Task: estimate the ML-r2SCAN+rVV10 result for C3H4Cl2CuO2S (P21/c).
Answer: distance to the next valence band of its spin 0.00 eV

Task: estimate the ML-r2SCAN with HSE06 band edges result for a Te monovacancy in Cu6TaNbTe8 (No. 216) (Δμ at the growth limit of lowest defect ΔHf) (remark: further charges may be stable).
Answer: formation energy with Fermi level at valence band top (charge +1) 2.7 eV

Q: What does ML-r²SCAN give for a neutral Sr monovacancy in SrPd2Sb4 (No. 153) (in the strontium-rich limit)?
A: The change of net moment is 0.0 μB.

Q: What does ML-r2SCAN+rVV10 give for Cs3AcSc2Te6 (No. 12) (calculated at 300 K)?
A: The lattice thermal conductivity (c) is 1.0 W/(m K).

Task: estimate the ML-r²SCAN result for LaGa (P-1).
Answer: Poisson ratio 0.29

Task: estimate the ML-r2SCAN+SOC result for Li6(SO4)2ClF (No. 225).
Answer: conduction spin splitting 0 meV

Q: What does ML-r²SCAN give for Ti3La3Co2 (R32)?
A: The reflectance (450 nm) is 59 %.

Q: What does ML-r²SCAN give for GdNi4S (No. 216)?
A: The size of the spin polarisation at Fermi level is 42 %.

Task: estimate the ML-HSE06 result for In2CrZrF8(-111) (No. 2) (from the bulk band edges).
Answer: electron affinity 2.6 eV

Q: What does ML-r²SCAN give for Na2SbAcO2N2H2 (P-3m1)?
A: The volume is 15 Å³/atom.

Task: estimate the ML-r2SCAN shifted to the HSE06 gap result for potassium dimolybdate (No. 64).
Answer: estimated onset above band gap 0.07 eV

Q: What does ML-r2SCAN+U give for Ni5PbO4(BO3)2 (No. 26)?
A: The distance to the next conduction band of its spin is 0.5 eV.

Q: What does ML-r2SCAN+SOC give for C12H12IrBr3O (No. 2)?
A: The valence spin splitting coefficient α is 0.000 eV Å.

Task: estimate the ML-r²SCAN result for sodium nitrate (No. 167).
Answer: estimated gap slope with log volume -0.2 eV

Q: What does ML-r²SCAN give for Ca2RuGa2 (No. 71)?
A: The colour CIELAB (L*) is 78.

Task: estimate the ML-HSE06 result for Rb2SrMg2S4 (C2/m).
Answer: estimated band gap with spin-orbit coupling 3.8 eV